Machine-learned estimates follow: all values approximate what the named method would give, and none is a calculation or measurement. Some random noise has been added.

ML-predicted r2SCAN segregation energy (minimum dopant energy over interface sites minus its energy within the semiconductor) for a single P atom replacing Ge at the interface of Mo on Ge(001) (remark: an idealized interface): -1.70 eV.
Question: For substitutional Mg at the interface of Si(111) with an overlayer of Sc5Si3 (Mn5Si3 type) (remark: an idealized interface), what is the interface segregation energy (referenced to the dopant inside the semiconductor, negative if the best interface site attracts it) in ML-predicted r2SCAN? Answer: -2.2 eV.
We consider Al on the Si sublattice at the interface between Pt3Ga and Si(001) (remark: an idealized interface), for which the ML-predicted r2SCAN segregation energy per dopant atom is about -1.5 eV.
When Te occupying one Si site sitting between the Lu5Si3 film and the Si(001) surface (remark: an idealized interface) is treated with ML-predicted r2SCAN, the segregation energy (dopant energy at the best interface site minus that inside the semiconductor) is -2.4 eV.
With the ML-predicted r2SCAN functional, the interface segregation energy (referenced to the dopant inside the semiconductor, negative if the best interface site attracts it) for the N_i defect at the junction of TaPt2 and Si(001) (remark: an idealized interface) works out to -2.30 eV.
The predicted minimum segregation energy (interface minus semiconductor interior, at the most favourable site) for substitutional Bi at the plane of contact between Gd5Si3 (relaxed from COD 1533596) and Si(111) (remark: an idealized interface), using ML-predicted r2SCAN, is -2.6 eV.
For the best-site segregation energy (interface minus semiconductor interior) for an interface between V3Si and SiGe(001) containing one N atom in place of a host Si atom (remark: an idealized interface), the ML-predicted r2SCAN value is -3.29 eV.
For the best-site segregation energy (interface minus semiconductor interior) for a single Se atom replacing Si at the buried interface of Hf2Cu-covered Si(001) (remark: an idealized interface), the ML-predicted r2SCAN value is about -3.5 eV.
Checked the ML-predicted r2SCAN interface segregation energy (lowest-energy interface site minus semiconductor bulk site) for the Zn_i defect sitting between the AuCu3 film and the Si(001) surface (remark: an idealized interface) and got about -1.6 eV.
We report the ML-predicted r2SCAN best-site segregation energy (interface minus semiconductor interior) for an interface between NbPd3 and Ge(001) containing the Pt interstitial (remark: an idealized interface) as -1.86 eV.
Within ML-predicted r2SCAN, the segregation energy (minimum dopant energy over interface sites minus its energy within the semiconductor) for Sb substituting for Si placed at the ZrGe2-on-Si(001) interface (remark: an idealized interface) comes to about -0.9 eV.
In the ML-predicted r2SCAN description of Sn at a site normally held by Si in the interfacial region of Zn (hcp)/Si(001) (remark: an idealized interface), the best-site segregation energy (interface minus semiconductor interior) is about -0.8 eV.
In ML-predicted r2SCAN, the solute segregation energy (energy with the dopant at its preferred interface site less that with it in the semiconductor) associated with one Sb atom in place of a host Si atom in the interfacial region of HfIr3/SiGe(110) (remark: an idealized interface) is -0.8 eV.
When a substitutional N atom at the boundary between Ge(110) and a film of NbGe2 (remark: an idealized interface) is treated with ML-predicted r2SCAN, the interface segregation energy is about -2.2 eV.
The short answer is that the ML-predicted r2SCAN interface segregation energy for a substitutional P atom at the interface of Si(111) with an overlayer of LaGe (relaxed from COD 7222537) (remark: an idealized interface) is about -2.08 eV.
Result for the Pt interstitial at the interface of Ge(001) with an overlayer of Nb (remark: an idealized interface), ML-predicted r2SCAN level, segregation energy (energy change on moving the dopant from inside the semiconductor to its most stable interface site): -2.37 eV.
For a single S atom replacing Si at the interface of VSi2 (CrSi2 type) on SiGe(001) (remark: an idealized interface), the segregation energy (negative when the best interface site is more stable than a site inside the semiconductor) expected from ML-predicted r2SCAN is -2.4 eV.
For the interfacial segregation energy (energy at the preferred interface site, taking the semiconductor interior as zero) of an interstitial Au atom sitting between the Ba film and the Si(001) surface (remark: an idealized interface), ML-predicted r2SCAN yields about -4.7 eV.
